Rough figures, taken from calculations and perturbed at random.

For a Ca substitutional on La in rhombohedral lanthanum aluminium oxide, the acceptor ionization energy (-/0) at the approximate HSE level of theory is -0.27 eV.
Our approximate HSE06 + spin-orbit coupling estimate of the energy of segregation from the bulk for S_Ge on the film side of the a-Ti0.50(Si,Ge)0.50/Si0.5Ge0.5 contact (sample 4, site 9, neighbors: 5 Ti + 1 Ge + 2 Si) is -2.5 eV.
Property: donor ionization energy (0/+); system: a N substitutional on O adjacent to a N substitutional on O in α-aluminum(III) oxide (R-3c, #167); approximate HSE value: about 5.0 eV.
Q: What is the approximate HSE06 + spin-orbit coupling energy of segregation from the bulk for B_Si at the a-Ti0.50Si0.50/Si contact (plane 4, site 2, 4 Si neighbours, sample 10)? A: -0.60 eV.
Note that the approximate HSE triple acceptor level (3-/2-) above Ev for a missing B atom adjacent to a Mg substitutional on B in hexagonal boron nitride (remark: Mg_B–v_B(-2) may not be converged; Mg_B–v_B(-3) may not be converged; Mg_B–v_B can rearrange into a lower defect) is about 5.0 eV.
Method: approximate r²SCAN; property: dopant segregation energy (interface minus Si bulk); structure: interstitial copper at the interface of germanium grown on (110)-oriented silicon (0.8×10¹⁴ per cm²) (remark: another sort of site lies lower); value: 0.1 eV.
The approximate r2SCAN+rVV10 data give the ideal work of separation for La(001) on Hf-ended SrHfO3(010) (orthorhombic perovskite structure) (remark: this method failed a lab check: a work of adhesion's change between two substrates) as about 1.71 J/m².
For vacancy-mediated Zn diffusion on the Au sublattice in gold (Au) (Fm-3m, #225, fcc), we find the approximate r²SCAN activation energy of the diffusion coefficient to be about 0.66 eV.
For reference, the approximate HSE complex binding energy (neutral defects, positive = bound) for Ag on Zn's site next to interstitial Li in wurtzite ZnO (P63mc) is 2.07 eV.
Approximate r²SCAN site energy when replacing silicon in the interior of Si0.25Ge0.75, with the main interface site taken as zero for Ga in place of Ge or Si at the interface of Ge on Si0.25Ge0.75(001) (1.59×10¹⁴ per cm²) (remark: the alloy is an ordered stand-in): about 0.03 eV.
The short answer is that the approximate r2SCAN+rVV10 with HSE06 band edges conduction band step from the bottom layer to the top layer for a Mo0.75W0.25S2/GaSe heterobilayer is about -0.17 eV.
Within approximate HSE, the migration energy for two-dimensional diffusion in the (1 0 0) plane for migration of the Ru interstitial in hafnium(IV) oxide (HfO2) (P21/c, #14, monoclinic, q = +1, unpaired electrons: 1) comes to about 3.4 eV.
